According to ML-DFT-r2SCAN, tetragonal Sc₅CoGa₄ (#123) has a bulk modulus B of 88 GPa.
According to ML-HSE06 + spin-orbit coupling, a HgₓCd₁₋ₓSe (x = 0.5625)/InₓGa₁₋ₓAs (x = 0.625) heterostructure on a (001) ZnTe substrate (remark: this method failed a lab check) has a hole barrier from the first layer into the second layer of -0.41 eV.
At the ML-DFT-r2SCAN level, orthorhombic Sc₂BC₂F(110) surface (#62) shows a valence band maximum below the vacuum level of 3.98 eV.
According to ML-r2SCAN+rVV10, a-P–Se–S (26 at.% P, 49 at.% Se and 25 at.% S) (remark: a learned potential made the glass) has a formation energy per atom of -0.02 eV per atom.
According to ML-r2SCAN+rVV10, rhombohedral K₃AsSe₄ (#161) (remark: without LO-TO splitting) has a highest-frequency Γ mode without LO–TO splitting of 290 cm-1.
According to ML-r2SCAN with HSE06 band edges, a Vac_O center in tetragonal AlOF (#129) (remark: further charges may be stable) has a (+/0) donor level above the valence band of 3.85 eV.
At the ML-DFT-r2SCAN level, the (0001) surface of AgPuF6 (R-3) (from the bulk band edges) shows a valence band maximum below the vacuum level of 7.63 eV.
At the ML-DFT-r2SCAN level, orthorhombic NaCuTe (#62) shows a shear modulus of 16.7 GPa.
According to ML-r2SCAN+rVV10 with HSE06 band edges, Al(001) on SiO2(110) (rutile structure) has an n-SBH of 3.14 eV.
According to ML-r2SCAN+rVV10, quasi-harmonic to first order, orthorhombic ZnInAsSe (#29) has an average linear CTE at 300 K (r2SCAN) of 6.5 10⁻⁶/K.
At the ML-DFT-r2SCAN level, tetragonal RbNbF₆(110) surface (#132) shows a surface energy γ of 0.11 J m⁻².
According to ML-RPBE, the (10-1) surface of MgV2O6 (C2/m) has an E_ads(C) from RPBE of 4.46 eV.
According to ML-r2SCAN+rVV10 with HSE06 band edges, a LaRh(010) contact on LiNbO₃(112̄0), fit 2 (remark: this method failed a lab check) has an n-SBH of 0.51 eV.
According to ML-r2SCAN+rVV10 with HSE06 band edges, monolayer antimonene on Au(100) (remark: this method failed a lab check) has an n-SBH of 0.79 eV.
According to ML-r2SCAN+rVV10, a-TeSnMgOx (Te:Sn:Mg = 60:36:4) (remark: a learned potential made the glass) has an elastic modulus of 61 GPa.
At the ML-DD-RSH-CAM level, interstitial Np in LiBa4Np3O12 (Im-3m) (remark: further charges may be stable) shows a (+/0) donor level above the valence band of 3.57 eV.